Machine-learning estimates, not calculations

[ML-estimated HSE06] monoclinic ZrO2, C_O-Li_i pair: energy lowering upon pairing, C_O(0) + Li_i(+1) → C_O–Li_i(+1) = 0.41 eV
[ML-predicted HSE06] hafnon (HfSiO4), empty Si lattice site adjacent to an empty O lattice site: binding energy (attraction positive) for v_O(+2) + v_Si(-1) → v_O–v_Si(+1) = 3.91 eV
[ML-predicted HSE06] wurtzite BeO, P_O substitutional defect and P on the O sublattice on neighbouring sites: pair binding energy at total charge +3 = 2.1 eV
[ML-predicted HSE06] CaF2 in Fm-3m, first-neighbour pair formed by the Co interstitial and a vacant Ca site: charge-conserving binding energy for v_Ca(-2) + Co_i(+1) → v_Ca–Co_i(-1) = 1.84 eV
[surrogate HSE06] silicon, Mg_Si substitution next to a C atom at an interstitial site: binding energy (Fermi level at the valence band's top) = 1.93 eV
[ML-predicted HSE06] alpha-quartz GeO2 in P3121, Zr on Ge's site next to a vacancy of O: binding energy (positive if they attract) (Zr_Ge(0) + v_O(0) → Zr_Ge–v_O(0)) = -0.45 eV
[surrogate HSE06] zinc-blende GaAs, Cu substituting for Ga as a nearest neighbour of Zr substituting for Ga: binding energy (positive if they attract) (Fermi level at mid-gap) = 0.64 eV
[estimated HSE06] zinc-blende GaP, S atom occupying a P site next to W replacing a Ga atom: fixed-charge binding energy for S_P(+1) + W_Ga(+1) → S_P–W_Ga(+2) = -0.14 eV